# Predictions of a model fitted to DFT for known or invented materials

1. Nb4CoNi (I422, tetragonal): ML-DFT (r2SCAN) density of states at the Fermi level 0.99 per eV per atom
2. Y5In3C4 (P4/mbm, tetragonal): ML-DFT (r2SCAN) interband part of Im ε(ω) at a photon energy of 1 eV 16.9
3. Mg2OSe (P3m1): ML-r²SCAN+rVV10 first-order pressure coefficient of the electronic gap 51 meV/GPa
4. TmMgAl (I4/mmm, tetragonal): ML-DFT (r2SCAN) elastic constant C11 102 GPa
5. K3UAtHBr4 (P-3m1, trigonal): ML-r²SCAN+rVV10 c-axis electron effective mass 1.21 m_e
6. Fm-3m Au(111) on P63/mmc BaAgP(0001): ML-r²SCAN+rVV10 smallest cross-interface atomic separation 3.18 angstrom
7. Y2Ag3In (R3m): ML-DFT (r2SCAN) reflectivity (633 nm) 58.5 %
8. AgZnRhF6 (P-31c): ML-hybrid DFT (HSE06) sub-bandgap reflectance 0.0548
9. Mg2Hg8Se5S5 (P-1, triclinic): ML-r²SCAN+rVV10 and r²SCAN highest infrared intensity among the vibrational modes 804 km/mol
10. PdNi4Au2 (Cmmm, orthorhombic): ML-DFT (r2SCAN) interband part of Im ε(ω) at a photon energy of 5 eV 5.06
11. Rb2U2SiO8F2 (I4_1/amd, tetragonal): ML-hybrid DFT (HSE06) electronic polarizability volume 23.5 Å³ per formula unit
12. Pr5Ga3 (I4/mcm): ML-DFT (r2SCAN) dip reflectivity R_dip 47.6 %
13. Mg3Ga6Te6Se4S2 (P-1, triclinic): ML-r²SCAN+rVV10 and r²SCAN elastic constant C13 19 GPa
14. ScAsSe3 (C2/m, monoclinic): ML-r²SCAN+rVV10 elastic constant C66 22.9 GPa
15. MgZnGa4 (Pmmm): ML-DFT (r2SCAN) dip reflectivity R_dip 81.0 %
16. Sr2GeS4 (Pnma, orthorhombic), at 300 K: ML-r²SCAN+rVV10 LTC along the c-axis 2.26 W/m-K
17. B10H6AgNO2 (C2/c, monoclinic): ML-r²SCAN+rVV10 lateral contraction ratio ν 0.325
18. Ti15MnCo3RhAu6 (R-3m, rhombohedral): ML-DFT (r2SCAN) elastic modulus (E) 166 GPa
19. Sn2H3I (Imm2, orthorhombic): ML-DFT (r2SCAN) vibrational free energy at 50 K 104.2 meV/atom
20. La2CoCrO6 (R-3, rhombohedral), at 300 K: ML-r²SCAN+U median mean free path of heat-carrying phonons 8.7 nm
21. Ba6Pd3In (P2_1/m, monoclinic), neutral point defect Vac_In, In-rich: ML-DFT (r2SCAN) formation energy without structural relaxation 1.38 eV
22. ZrPd4Ag (F-43m, cubic): ML-DFT (r2SCAN) interband part of Im ε(ω) at a photon energy of 1 eV 44.5
23. Cd4Ga5O17 (P-1, triclinic): ML-DFT (r2SCAN) estimated change in band gap per unit volumetric strain -0.52 eV
24. Mg2RhTe (R3m, rhombohedral): ML-r²SCAN+rVV10 ωp,min 3.13 eV
25. AsGa3S6 (P2_1/m, monoclinic), (001) face: ML-r²SCAN+rVV10 directionally averaged tensile surface stress 0.11 N/m
26. SrMnTe4O10 (P4/ncc, tetragonal): ML-r²SCAN+U shifted to the HSE06 gap Δn(589 nm) 0.088
27. Pu2C3-type gadolinium sesquicarbide, neutral point defect Vac_C: ML-DFT (r2SCAN) change in net magnetic moment per vacancy 0.142 μB
28. PtAuSi (P4/nmm, tetragonal): ML-DFT (r2SCAN) unscreened free-carrier plasma energy ħω_p 6.29 eV
29. Cs2PaS3 (P31c): ML-r²SCAN+rVV10 E_CB2 − E_CB1 0.14 eV
30. CuCo2Te4 (Pmmn): ML-DFT (r2SCAN) ρλ along the most favorable axis 20.9 ×10⁻¹⁶ Ω m²
31. ordered BiSI0.5Cl0.5 (P3m1, trigonal): ML-r²SCAN+rVV10 shifted to the HSE06 gap direct absorption onset at α = 1 μm⁻¹ 2.15 eV
32. Cs2OsO2Cl4 (C2/m, monoclinic): ML-r²SCAN+rVV10 elastic constant C33 30 GPa